## a-Si₀.₆₉Al₀.₁₇Ta₀.₁₄O₁.₉₈
ML-HSE06 results
remark: a learned potential made the glass
estimated energy gap including band tails: 5.1 eV

## a-Se₀.₅₃Ge₀.₄₇
ML-r2SCAN+D3 results
remark: a learned potential made the glass
estimated band gap excluding tail states: 1.6 eV

## amorphous germanium scandium oxynitride (Sc/(Ge+Sc) = 0.11, N/(N+O) = 0.32)
ML-HSE06 results
remark: a learned potential made the glass
estimated energy gap including band tails: 3.6 eV

## a-Si₀.₆₃Sc₀.₃₁Ta₀.₀₆O₁.₈₈
ML-HSE06 results
remark: a learned potential made the glass
estimated energy gap including band tails: 5.5 eV

## amorphous As56Sr31La13 oxynitride with 36% N
ML-HSE06 results
remark: a learned potential made the glass
estimated energy gap including band tails: 3.5 eV

## a-Te₀.₅₄As₀.₂₅Ge₀.₁₁Se₀.₁
ML-r2SCAN+D3 results
remark: a learned potential made the glass
estimated band gap excluding tail states: 1.1 eV

## amorphous tantalum yttrium oxynitride (Y/(Ta+Y) = 0.44, N/(N+O) = 0.2)
ML-r2SCAN results
remark: a learned potential made the glass
estimated energy gap including band tails: 3.1 eV

## amorphous As42Se58
ML-HSE06 results
remark: a learned potential made the glass
estimated band gap excluding tail states: 2.2 eV

## a-Te₀.₆₄Ge₀.₂S₀.₀₆Sb₀.₀₅Si₀.₀₅
ML-HSE06 results
remark: a learned potential made the glass
estimated band gap excluding tail states: 1.4 eV

## amorphous Mg40Al37Si23 oxide
ML-r2SCAN results
remark: a learned potential made the glass
estimated energy gap including band tails: 4.0 eV

## a-Al₀.₅₂La₀.₂₅Si₀.₁₇Ta₀.₀₆O₁.₆₅
ML-HSE06 results
remark: a learned potential made the glass
estimated energy gap including band tails: 5.5 eV

## a-Si₀.₄₅Al₀.₄₃Sc₀.₁₂O₁.₇₃
ML-r2SCAN results
remark: a learned potential made the glass
estimated energy gap including band tails: 4.3 eV

## amorphous As28Si12Se38Te22
ML-r2SCAN+D3 results
remark: a learned potential made the glass
estimated band gap excluding tail states: 1.5 eV

## amorphous Se39S61
ML-r2SCAN+D3 results
remark: a learned potential made the glass
estimated band gap excluding tail states: 2.1 eV

## amorphous As41Sr36Y23 oxynitride with 32% N
ML-HSE06 results
remark: a learned potential made the glass
estimated energy gap including band tails: 3.5 eV

## a-Si₀.₉Sc₀.₁O₁.₉₅
ML-r2SCAN results
remark: a learned potential made the glass
estimated energy gap including band tails: 4.8 eV

## a-Si₀.₅₁Sr₀.₂₉Y₀.₂O₁.₆₁
ML-HSE06 results
remark: a learned potential made the glass
estimated energy gap including band tails: 5.5 eV

## amorphous Y52Si48 oxynitride with 40% N
ML-r2SCAN results
remark: a learned potential made the glass
estimated energy gap including band tails: 3.3 eV

## amorphous Si17Sb38Ge11Se34
ML-HSE06 results
remark: a learned potential made the glass
estimated band gap excluding tail states: 1.6 eV

## amorphous yttrium lanthanum titanium oxynitride (La/(Y+La+Ti) = 0.28, Ti/(Y+La+Ti) = 0.12, N/(N+O) = 0.19)
ML-HSE06 results
remark: a learned potential made the glass
estimated energy gap including band tails: 3.6 eV

## a-Al₀.₆₁Sc₀.₂₄Si₀.₀₉Ti₀.₀₆O₁.₅₇
ML-HSE06 results
remark: a learned potential made the glass
estimated energy gap including band tails: 4.8 eV

## amorphous La54Ga30Ti16 oxide
ML-r2SCAN results
remark: a learned potential made the glass
estimated energy gap including band tails: 3.7 eV

## amorphous silicon yttrium titanium oxynitride (Y/(Si+Y+Ti) = 0.12, Ti/(Si+Y+Ti) = 0.05, N/(N+O) = 0.2)
ML-HSE06 results
remark: a learned potential made the glass
estimated energy gap including band tails: 3.8 eV

## amorphous Si54Ta46 oxide
ML-HSE06 results
remark: a learned potential made the glass
estimated energy gap including band tails: 5.1 eV